## Au$_{3}$Pt$_{3}$Pd$_{3}$Ga$_{2}$In in No. 123
ML-DFT (r2SCAN) results
−ε′/ε″ (633 nm): 0.28

## Al$_{4}$Zn$_{2}$La in No. 65
ML-DFT (r2SCAN) results
−ε′/ε″ (633 nm): 0.42

## Ca3TaN3F in Pm-3m
ML-DFT (r2SCAN) results
−ε′/ε″ (633 nm): 0.00

## Ir$_{8}$AuY$_{3}$ in No. 160
ML-DFT (r2SCAN) results
−ε′/ε″ (633 nm): 0.31

## Al$_{4}$Ag$_{3}$Ge$_{4}$Pd in No. 123
ML-DFT (r2SCAN) results
−ε′/ε″ (633 nm): 0.48

## Cu$_{3}$BaGe$_{2}$ in No. 194
ML-DFT (r2SCAN) results
−ε′/ε″ (633 nm): 0.35

## Ti$_{2}$CuPd$_{8}$ in No. 71
ML-DFT (r2SCAN) results
−ε′/ε″ (633 nm): 0.07

## GaMn$_{5}$Mg$_{2}$B$_{2}$ in No. 127
ML-DFT (r2SCAN) results
−ε′/ε″ (633 nm): 0.15

## Ag$_{2}$Ir$_{3}$Sr in No. 191
ML-DFT (r2SCAN) results
−ε′/ε″ (633 nm): 0.35

## Hf$_{4}$Mg$_{3}$Ca in No. 123
ML-DFT (r2SCAN) results
−ε′/ε″ (633 nm): 0.23

## Cu$_{4}$MgLa$_{2}$Ge$_{3}$ in No. 115
ML-DFT (r2SCAN) results
−ε′/ε″ (633 nm): 0.03

## Zn5Ga2 in I4/mmm
ML-DFT (r2SCAN) results
−ε′/ε″ (633 nm): 2.23

## Au$_{3}$Zn$_{2}$Zr$_{3}$ in No. 189
ML-DFT (r2SCAN) results
−ε′/ε″ (633 nm): 0.04

## RhIn8Bi2 in Cm
ML-DFT (r2SCAN) results
−ε′/ε″ (633 nm): 0.59

## Rh$_{3}$Zr$_{6}$Se$_{2}$ in No. 12
ML-DFT (r2SCAN) results
−ε′/ε″ (633 nm): 0.02

## Sr2Pt3CuRh4 in P-4m2
ML-DFT (r2SCAN) results
−ε′/ε″ (633 nm): 0.40